# Approximate values from a learned model for real and hypothetical materials (not first-principles results)

At the ML-r²SCAN level, the lanthanum mononitride(311) surface in No. 225 (from the bulk band edges) shows an ionization potential of 2.4 eV.
According to ML-HSE06, Nd3N2SeBr in No. 62 has a high-frequency dielectric constant of 5.8.
At the ML-r2SCAN+rVV10 level, the Rh(111)–wurtzite-type ZnO(10−10) interface (remark: this method failed a lab check) shows an interface separation energy of 1.9 J m-2.
At the ML-r²SCAN level, a pair of H_C and C_H antisite defects in C8H10ClNO3 in No. 2 (charge: 0) shows an energy cost of swapping two nearby atoms of 0.8 eV.